rubidium copper fluoride RbCu2F5 (P21/c, monoclinic) by ML-r²SCAN => net magnetic moment μ 0.00 Bohr magnetons per atom
lithium mercury platinum oxide Li3Hg2PtO6 (C2/m, monoclinic) by ML-r²SCAN => net magnetic moment μ 0.08 Bohr magnetons per atom